Estimates for ideal, clean interfaces

ML-r²SCAN+rVV10 run on I4/mcm Mo5Si3(110) on Cmcm InBr(010) (remark: this method failed a lab check: work of separation) finished: work of interfacial separation = 1.5 J/m^2
ML-r²SCAN+rVV10 run on I4/mmm In(101) on I41/amd BaCu2O2(100) (remark: this method failed a lab check: work of separation) finished: work of interfacial separation = 0.97 J/m^2